Surrogate-model predictions

Compound	Functional	Remark	Ideal work of separation [J/m2]
P4/mbm Nb3B2(100) on P6/mmm ScB2(10-11)	estimated r2SCAN+rVV10	-	4.13
film of YSi(010) (Cmcm) on Mo3B2(100) (P4/mbm)	estimated r2SCAN+rVV10	-	2.77
film of PtAl(111) (P213) on Au(100) (Fm-3m)	estimated r2SCAN+rVV10	-	2.87
Be(0001) bonded to Sn-ended SrSnO3(010)	estimated r2SCAN+rVV10	this method failed a lab check: a work of adhesion's change between two substrates	2.36
film of TmTl(100) (Pm-3m) on LaPd3(100) (Pm-3m)	estimated r2SCAN+rVV10	-	3.58
film of HfB2(10-11) (P6/mmm) on CdZnTe2(112) (P-4m2) [zincblende (110)]	estimated r2SCAN+rVV10	this method failed a lab check: work of separation	1.33
film of W2C(010) (Pbcn) on SrF2(111) (Fm-3m)	estimated r2SCAN+rVV10	this method failed a lab check: work of separation	1.08
film of CuTe(001) (Pmmn) on TaSi2(0001) (P6422)	estimated r2SCAN+rVV10	-	1.25
film of BaNbO3(100) (Pm-3m) on Ni2In3(01-11) (P-3m1)	estimated r2SCAN+rVV10	-	1.29
Fd-3m LuRh2(111) on R-3c LaAlO3(0001)	estimated r2SCAN+rVV10	this method failed a lab check: work of separation	2
Al(111) bonded to NiSi2(111)	estimated r2SCAN+rVV10	this method has passed no lab check, and failed one on pairs that react	1.88
P4/nmm BiOF(001) on I41/a CaMoO4(001)	estimated r2SCAN+rVV10	-	0.74
Fm-3m Al(100) on P6322 Ni3N(0001)	estimated r2SCAN+rVV10	-	4.16
K(110) bonded to PbF2(111)	estimated r2SCAN+rVV10	this method failed a lab check: a work of adhesion's change between two substrates	0.59
film of Al(110) (Fm-3m) on ZrGe2(010) (Cmcm)	estimated r2SCAN+rVV10	-	2.4
P4/nmm WO3(001) on I-42m Cu2HgSiTe4(001)	estimated r2SCAN+rVV10	-	0.3